To the reader: each result here is what a machine-learned model estimates the named functional would give, not a calculation or measurement. Some random noise has been added.

Q: What is the surrogate r2SCAN+rVV10 interfacial work of separation for the TiN(001)/M′-fergusonite-type YTaO4(010) stack with 7.5 atoms/nm² of Mg between the layers (remark: this method failed a lab check: a work of adhesion's change between two substrates)? A: 0.68 J/m2.
With exchange and correlation described by surrogate r2SCAN+rVV10, the interfacial work of separation (both surfaces relaxed, impurity retained by the one that binds it more strongly) for V(110)/V-ended 211 MAX-type V2AlC(0001) with O impurities at 5.2e14 cm⁻² between film and substrate (remark: this method has passed no lab check, and failed one on pairs that react) is 4.5 J/m2.
For the Ni(001)/fluorite-type CaF2(111) interface with 7.9e14 O atoms per square centimetre (remark: not checked against measurements), the relaxed work of separation (impurity left on the energetically preferred surface) at the surrogate r2SCAN level of theory is 0.3 J/m2.
Going by surrogate r2SCAN+rVV10, the separation energy per unit area (after relaxation, impurity kept on the side that minimizes the energy) for Cu(111) on scheelite-type HfGeO4(001) with 4.3 atoms of O per square nanometre where the two meet (remark: this method failed a lab check: a work of adhesion's change between two substrates) should be 1.3 J/m2.
In surrogate r2SCAN+rVV10, the impurity-modified work of separation associated with the Bi(0001)/VC(001) (rock salt structure) interface after the addition of H impurities at 3.9e14 cm⁻² (remark: this method has passed no lab check, and failed one on pairs that react) is about 0.49 J/m².
The value we adopt for the surrogate r2SCAN+rVV10 relaxed interfacial work of separation of Bi2O3(-101) (bismite structure) coated with Ti(0001), with an amount of H equivalent to 1/4 ML at the boundary (remark: this method failed a lab check: a work of adhesion's change between two substrates) is 4.75 J/m².
This section concerns the interface between Au(001) and scheelite-type HfGeO4(001) containing 6.8 atoms of H per square nanometre (remark: this method failed a lab check: a work of adhesion's change between two substrates), whose film-substrate work of separation (including relaxation, with the impurity remaining on the surface where it is more stable) in surrogate r2SCAN+rVV10 is about 0.64 J/m2.
The impurity-modified work of separation obtained with surrogate r2SCAN for the Sn(100)/B-ended ZrB2(0001) (aluminium diboride structure) interface with 10.6 H atoms per square nanometre (remark: not checked against measurements) is 0.28 J/m2.
Note on an overlayer of V(110) on LaAlO3(11-20) (rhombohedral perovskite structure) with F at 1/4 monolayer coverage at the buried interface (remark: not checked against measurements): interfacial work of separation with surrogate r2SCAN is 1.9 J/m².
Turning to W(110) bonded to PtSi(111) (MnP structure) with N at an areal density of 9.0 nm^-2 in between (remark: not checked against measurements), the surrogate r2SCAN relaxed film-substrate work of separation amounts to about 1.5 J/m².
Based on surrogate r2SCAN, the interfacial work of separation (both surfaces relaxed, impurity retained by the one that binds it more strongly) for a layer of In(101) on a substrate of tungsten carbide-type MoC(10-11) with O at a coverage of 0.67 ML sandwiched between them (remark: not checked against measurements) is estimated at 0.8 J/m2.
In surrogate r2SCAN, the relaxed work of separation (impurity left on the energetically preferred surface) associated with TiN(001) on B-ended Ta2B(001) (CuAl2 structure) with S at an areal density of 6.7 nm^-2 between them (remark: not checked against measurements) is 0.67 J/m².
System: a layer of Tl(0001) on a substrate of Ga2O3(100) (β-gallia structure) with P at an areal density of 8.5 nm^-2 sandwiched between them (remark: this method failed a lab check: a work of adhesion's change between two substrates); functional: surrogate r2SCAN+rVV10; work of separation: 0.42 J/m2.
According to surrogate r2SCAN+rVV10, the relaxed separation energy per unit area for the Ru(0001)/GeO2(0001) (quartz structure) interface with B at a coverage of 0.77 ML (remark: this method failed a lab check: a work of adhesion's change between two substrates) equals 1.43 J/m2.
In this work, the relaxed work of separation for the interface between Ag(001) and BaF2(111) (fluorite structure) containing 5.1e14 atoms/cm² of O (remark: not checked against measurements) at the surrogate r2SCAN level is 0.37 J/m2.
